Machine-learning estimates, not calculations

At the ML-estimated HSE06 level, the nearest-neighbour configuration of the As-on-Ga substitution and Be occupying one Ga site in wurtzite GaN (space group P63mc) shows a binding energy (positive if they attract) (Fermi level at the conduction band's bottom) of 0.21 eV.
According to ML-HSE06, boron replacing a hafnium atom next to nitrogen replacing an oxygen atom in monoclinic HfO2 (remark: shallow levels aren't counted) has a E(+2/-2) − E_VBM of 2.49 eV.
According to surrogate HSE06, Ge occupying one Mg site directly beside one Sc atom in place of a host Mg atom in rock-salt MgO has an energy lowering upon pairing, Ge_Mg(-2) + Sc_Mg(0) + e⁻ → Ge_Mg–Sc_Mg(-3) of 1.04 eV.
According to ML-r2SCAN, the interstitial Mn atom, q = +2 in CdTe (zinc-blende) has a kinetic barrier to long-range diffusion of 0.6 eV.
At the estimated HSE06 level, P on the N sublattice directly beside the Ti-on-Si substitution in β-Si3N4 (space group P63/m) (remark: shallow levels aren't counted) shows a 0/-1 thermodynamic level below the CBM of 2.19 eV.
At the surrogate HSE06 level, Be on Si's site next to Hf on Si's site in alpha-quartz SiO2 (space group P3221) shows a pair binding energy for a Fermi level at the conduction band's bottom of 0.25 eV.
According to ML-HSE06, a Ca atom occupying a Ge site paired with Ca in place of one Ge atom in rutile GeO2 (space group P42/mnm) (remark: shallow levels aren't counted) has a thermodynamic -3/-4 level above the valence band of 2.64 eV.
According to ML-estimated HSE06, the Mn_Al-Se_N pair in wurtzite AlN (remark: shallow levels aren't counted) has a E(+1/0) − E_VBM of 1.87 eV.
At the ML-predicted HSE06 level, a Hf atom occupying a Zr site next to S at an O site in baddeleyite (ZrO2) shows a binding energy, neutral complex from neutral partners of -0.03 eV.
At the surrogate HSE06 level, one Sn atom in place of a host La atom and In at a site normally held by La side by side in hexagonal La2O3 (space group P-3m1) shows a binding energy (positive if they attract) (between neutral defects) of 0.15 eV.
At the ML-HSE06 level, a Be atom occupying an Al site paired with Nb replacing an Al atom in zinc-blende AlAs (remark: shallow levels aren't counted) shows a charge transition level (+1/0) below the conduction band minimum of 1.18 eV.
According to estimated HSE06, the Sr-on-W substitution and interstitial Cu side by side in 2H-WSe2 has a Fermi-level-dependent binding energy at the valence band's top of 0.36 eV.
At the ML-estimated HSE06 level, O on As's site next to Sc on Ga's site in zinc-blende GaAs (remark: shallow levels aren't counted) shows an energy of the +1/-1 transition above the valence band top of 0.89 eV.
At the surrogate HSE06 level, C on Ga's site next to Li on Ga's site in β-Ga2O3 (space group C2/m) (remark: shallow levels aren't counted) shows a +1/0 thermodynamic level (from VBM) of 1.23 eV.
According to surrogate HSE06, the Sb interstitial carrying total charge +5 in HfSiO4 (zircon-type) has an activation energy for migration of 2.12 eV.
According to surrogate HSE06, one Cd atom in place of a host Ga atom in the first coordination shell of Lu occupying one Ga site in zinc-blende GaSb (space group F-43m) has a binding energy with pair and constituents neutral of 0.05 eV.
At the ML-predicted HSE06 level, the H interstitial and an extra Na atom between lattice sites on neighbouring sites in hexagonal BN (remark: shallow levels aren't counted) shows an energy of the +2/0 transition above the valence band top of 1.62 eV.
At the surrogate HSE06 level, Be on Ca's site next to W on Ca's site in cubic CaF2 shows an energy gain upon Be_Ca(-2) + W_Ca(-1) → Be_Ca–W_Ca(-3) of 0.97 eV.
At the estimated HSE06 level, Hf on Al's site next to W on Al's site in θ-Al2O3 shows a pair binding energy at total charge +4 of -1.44 eV.
According to estimated HSE06, one As atom in place of a host Hf atom directly beside the Sr_Hf substitutional defect in Hf0.5Zr0.5O2 in hafnia's polar orthorhombic form, with Hf and Zr in alternate (001) planes (remark: shallow levels aren't counted) has a ε(+1/-1) referenced to the valence band edge of 1.23 eV.
According to estimated HSE06, the C_S-Ni_W complex in bulk 2H-WS2 has a charge-conserving binding energy for C_S(0) + Ni_W(0) → C_S–Ni_W(0) of 0.52 eV.
At the ML-HSE06 level, substitutional Na on the Ga site and Si on the In sublattice side by side in CuAu-I ordered InGaAs2 (space group P-4m2) (an ordered alloy) shows an energy gain upon Na_Ga(-2) + Si_In(+1) → Na_Ga–Si_In(-1) of 0.76 eV.
At the surrogate HSE06 level, interstitial Co next to interstitial Cr in silicon shows a defect-pair binding energy for Co_i(0) + Cr_i(0) → Co_i–Cr_i(0) of 0.58 eV.
According to ML-estimated HSE06, S substituting for C paired with Se in place of one C atom in cubic diamond (C) has a complex binding energy, S_C(-1) + Se_C(0) → S_C–Se_C(-1) of 3.16 eV.